Machine-learning estimates, not calculations

{"compound": "orthorhombic InGaN₂(110) [wurtzite (10-10)] with a hexagonal ZrNi₃(10-10) overlayer", "method": "ML-r2SCAN+rVV10", "remark": "this method failed a lab check: work of separation", "work of separation [J/m²]": 2.62}
{"compound": "monoclinic Ta₂O₅(100) with an orthorhombic As₂SO₆(001) overlayer", "method": "ML-r2SCAN+rVV10", "work of separation [J/m²]": 0.7}
{"compound": "hexagonal MoTe₂(0001) with a monoclinic Co₂Al₉(101) overlayer", "method": "ML-r2SCAN+rVV10", "remark": "this method failed a lab check: work of separation", "work of separation [J/m²]": 0.96}
{"compound": "F-43m InP(111)A on R-3m Sr2NI(0001)", "method": "ML-r2SCAN+rVV10", "work of separation [J/m²]": 0.56}
{"compound": "tetragonal AlInP₂(112) [zincblende (110)] with a hexagonal close-packed Os(10-11) overlayer", "method": "ML-r2SCAN+rVV10", "remark": "this method failed a lab check: work of separation", "work of separation [J/m²]": 3.39}
{"compound": "orthorhombic Pd₃B(001) with a cubic HfW₂(110) overlayer", "method": "ML-r2SCAN+rVV10", "work of separation [J/m²]": 4.8}
{"compound": "cubic Cu₃TaSe₄(100) with a tetragonal BaNb₄O₆(001) overlayer", "method": "ML-r2SCAN+rVV10", "remark": "this method failed a lab check: work of separation", "work of separation [J/m²]": 1.24}
{"compound": "FeB-type TiB(001) with a full-Heusler Co₂MnSn(100) overlayer", "method": "ML-r2SCAN+rVV10", "work of separation [J/m²]": 5.27}
{"compound": "P63/mcm Mn5Ge3(10-10) on P63/mcm Nb5N6(10-10)", "method": "ML-r2SCAN+rVV10", "work of separation [J/m²]": 2.73}
{"compound": "Im-3m Mo(111) on Cmcm AgCuS(001)", "method": "ML-r2SCAN+rVV10", "remark": "this method failed a lab check: work of separation", "work of separation [J/m²]": 3.22}
{"compound": "6H SiC(10-10) with a 413 MAX phase AlTi₄N₃(0001) overlayer", "method": "ML-r2SCAN+rVV10", "remark": "this method failed a lab check: work of separation", "work of separation [J/m²]": 5.46}
{"compound": "trigonal CaMg₂Sb₂(0001) with an orthorhombic FeAl₆(001) overlayer", "method": "ML-r2SCAN+rVV10", "remark": "this method failed a lab check: work of separation", "work of separation [J/m²]": 1.24}